Predictions of a model fitted to DFT for materials that may not exist (not simulated directly).

ML-LDA run on Al8V2Cr5 [Pmmn, #59] finished: bulk modulus B = 156 GPa
ML-r2SCAN run on interface between PtPb4 and InGaAs2(110) finished: interface energy E_int = 0.55 J m⁻²
ML-r2SCAN run on Ag alloyed with F (T = 800 K) finished: intergranular segregation free energy = -0.59 eV
ML-r2SCAN+rVV10 run on amorphous Co56Si44 oxynitride with 6% N (remark: a learned potential made the glass) finished: E_form = -2.31 eV/atom
ML-HSE06 run on C26H24CuF2N4O8 [P-1, #2] finished: estimated electronic band gap = 3.76 eV
ML-r2SCAN run on amorphous Si77Na20P3 oxide (remark: a learned potential made the glass) finished: dielectric constant κ (static) = 4.80
ML-r2SCAN run on MgZnS2 [R-3c], at 300 K finished: isotopically pure κ_ph = 3.7 W m⁻¹ K⁻¹
ML-r2SCAN run on amorphous PHfOx (P:Hf = 93:7) (remark: a learned potential made the glass) finished: dielectric constant κ (static) = 5.52
ML-r2SCAN run on PdTe3 [R-3m, #166], V_Pd^{0}, palladium chemical potential at its upper limit finished: formation energy E_f = 1.44 eV
ML-r2SCAN+U run on K2Rb3Mn5Rh5O20 [C2/c, #15] finished: E_f = -1.60 eV/atom
an ML model of a dielectric-dependent hybrid + SOC run on β-Al0.75In0.5Ga0.75O3/β-Al0.25Ga1.75O3 on β-Al0.25In0.5Ga1.25O3(001) (remark: this method failed a lab check) finished: valence band offset of β-Al0.75In0.5Ga0.75O3 with respect to β-Al0.25Ga1.75O3 = -0.02 eV
ML-r2SCAN run on LuNd3Ga4O12 [Pm, #6] finished: G-modulus = 93 GPa